Estimated by a model fitted to DFT

## monoclinic HfO2, Cr_i interstitial next to a F_i interstitial
ML-predicted HSE06 results
remark: shallow levels aren't counted
+3/+2 thermodynamic level (from VBM): 1.16 eV

## 4H-SiC, F_Si substitutional defect immediately neighbouring Si on the C sublattice
ML-predicted HSE06 results
remark: shallow levels aren't counted
transition level above valence band (+1/0): 1.88 eV